Bi3GeSe2(123) surface (#71) by ML-r2SCAN -> workfunction 4.2 eV
SrBa3O3(010) surface (#12) by ML-PBEsol -> workfunction 2.4 eV
ON2Al5(103) surface (#71) by ML-r2SCAN -> workfunction 3.6 eV
Cr5IrSi2 (I4/mcm), (102) surface by ML-r2SCAN -> workfunction 4.4 eV